Rough figures, taken from calculations and perturbed at random

monoclinic HfO₂ [P2₁/c], Si_Hf by approximate hybrid DFT (HSE06) → (+1/0) thermodynamic transition level below the conduction band edge 4.97 eV
low quartz (SiO₂), C_O-As_Si associate by approximate hybrid DFT (HSE06) (remark: As_Si–C_O(+1) can rearrange into a lower defect; As_Si–C_O can rearrange into a lower defect) → E_bind ((As_Si–C_O)• formed from As_Si• + C_O×, energy released on pairing) 1.99 eV
3C-SiC, Hᵢ-B_C associate by approximate hybrid DFT (HSE06) → (+1/0) thermodynamic transition level above the valence band edge 0.19 eV
bixbyite Sc₂O₃ [Ia3̄], interstitial phosphorus diffusion, 5+ charge state by approximate DFT (r2SCAN) (remark: r2SCAN's barrier changed by -0.66 eV from the smaller supercell to the larger, so it may not be converged in the cell's size) → ΔEm for 3D migration 2.04 eV
C-type Y₂O₃, Oᵢ-Si_Y associate by approximate hybrid DFT (HSE06) (remark: the host may rearrange around Si_Y–O_i(0)) → E_bind (neutral pair from neutral constituents, energy released on pairing) 3.44 eV
zinc-blende InP [F-43m], Cd on In's site next to a vacancy of P by approximate hybrid DFT (HSE06) → E_bind (neutral pair from neutral constituents, energy released on pairing) 1.38 eV
cuprite Cu₂O [Pn3̄m], interstitial silver diffusion, neutral charge state, unpaired electrons: 1 by approximate DFT (r2SCAN) (remark: The search reached its limit of time before it had tried every likely hop, so a lower path is likelier than usual; The lowest form's or the saddle's largest moves, in the smaller cell and then in HSE06, add up to over 0.8 Å, so HSE06's value is less sure) → ΔEm for 3D migration 0.09 eV
β-Ga₂O₃, Va_O-S_O associate by approximate hybrid DFT (HSE06) (remark: S_O–v_O(+6) may not be converged; the host may rearrange around S_O–v_O(+6); S_O(+4) may not be converged; the host may rearrange around S_O(+4)) → E_bind ((S_O–Va_O)•••••• formed from S_O•••• + Va_O••, energy released on pairing) -1.64 eV
GaN, Fe_Ga-As_N associate by approximate hybrid DFT (HSE06) → (+2/+1) thermodynamic transition level below the conduction band edge 2.92 eV
β-Si3N4 [P63/m], C on Si's site next to O on N's site by approximate hybrid DFT (HSE06) → E_bind ((C_Si–O_N)• formed from C_Si× + O_N•, energy released on pairing) 2.19 eV
GaAs, O_As-Ga_As associate by approximate hybrid DFT (HSE06) → E_bind ((Ga_As–O_As)′ formed from Ga_As′′ + O_As•, energy released on pairing) 0.58 eV
Si, interstitial calcium diffusion, 2+ charge state by approximate DFT (r2SCAN) → ΔEm for 3D migration 1.38 eV